Output of a DFT surrogate for possibly hypothetical materials (not calculations):

According to ML-r2SCAN+rVV10, CuC2NH2F (space group P21) has an electron effective mass of 3.1 m₀.
At the ML-r2SCAN+rVV10 level, PaIn₂HgBr₆ (space group #11) shows an electron effective mass of 14.4 m₀.
At the ML-r2SCAN level, Ti2Fe4AlSb (space group P4/mmm) shows an electron effective mass of 1.83 m₀.
At the ML-r2SCAN level, CuHo₂CaO₅ (space group #62) shows an electron effective mass of 12.1 m₀.